Output of a DFT surrogate for real and hypothetical materials.

1. film of hexagonal K3P (10-10) on cubic Cu2O (110): ML-r2SCAN+rVV10 with HSE06 band edges VBO (K3P − Cu2O) 0.67 eV
2. Mn3Cu5Pd4Au12 (P4/mmm): ML-r2SCAN shear modulus μ 39.2 GPa
3. La2Co2Si (Pmmm), (122) surface: an ML model of the study of adsorption in HSE06 (starting from r2SCAN's structures) Ead of H using HSE06 -0.91 eV
4. ZnSBr2 (111) surface (C2): ML-r2SCAN+rVV10 valence band maximum below the vacuum level 6.38 eV
5. ScNb2N3 (R-3m), (01-12) surface: ML-r2SCAN+rVV10 work function 3.11 eV
6. YAlO2Se (P4mm): ML-r2SCAN E_f -2.97 eV per atom
7. MgBe2N2 (P-4m2), (001) surface, from the bulk band edges: ML-HSE06 valence band maximum below the vacuum level 3.40 eV
8. Tc2GeH (01-11) surface (P-3m1): ML-r2SCAN work function 4.62 eV
9. RbAlHgTe3 (Cmcm): ML-r2SCAN+rVV10 average lattice thermal conductivity κL at 300 K without isotope scattering (Boltzmann transport equation, r2SCAN) 0.46 W/(m K)
10. BiYWO6 (10-12) surface (P-31c), from the bulk band edges: ML-HSE06 valence band maximum below the vacuum level 6.59 eV
11. CeNi (Cmcm): ML-r2SCAN+rVV10 estimated electronic band gap 0.00 eV
12. crystalline IrRu on amorphous ZrO2: ML-r2SCAN (remark: a learned potential made the glass; this method failed a lab check) WF_eff 4.76 eV
13. K2MgRuH6 (11-20) surface (P-3m1), from the bulk band edges: ML-r2SCAN valence band maximum below the vacuum level 4.55 eV
14. LiBi(CO3)2 (010) surface (C2/c): ML-r2SCAN valence band maximum below the vacuum level 7.08 eV
15. Fe2TcGe (Cmcm): ML-r2SCAN estimated electronic band gap 0.00 eV
16. YMnSi (001) surface (P4/nmm): ML-r2SCAN surface formation energy 0.95 J m-2
17. Zr3Pb on amorphous HfSiO4: ML-r2SCAN (remark: a learned potential made the glass) work of separation with slabs frozen at the interface geometry 1.31 J m-2
18. K3Ni2O4 (P21/m): ML-r2SCAN+U (remark: without LO-TO splitting) maximum zone-center phonon frequency (no LO-TO splitting) 699 cm^-1
19. cubic Cu (100)/tetragonal CuGaSe2 (110) interface, coincidence cell 2: ML-r2SCAN+rVV10 (remark: this method failed a lab check) work of separation per unit area 1.46 J m-2
20. Zr3Sc7Ga3Rh3 (P-3m1): ML-r2SCAN E_f -0.64 eV per atom
21. 4H-SiC/La0.9Be0.1O1.45 interface: ML-r2SCAN with hybrid band edges (remark: a learned potential made the glass; this method failed a lab check) CBO (La0.9Be0.1O1.45 − 4H-SiC) 0.23 eV
22. a-Sr65N35 (2.268 g/cc): ML-r2SCAN+rVV10 (remark: a learned potential made the glass) energy of formation ΔEf -0.65 eV per atom
23. Li2ZrN2 (P-3m1), neutral point defect V_N, N-rich regime: ML-r2SCAN defect formation enthalpy ΔHf 4.38 eV
24. CaS (Fm-3m), Ca migration by the interstitial mechanism, charge: 2, path: the easiest: ML-r2SCAN on a learned potential's paths activation energy for migration 0.98 eV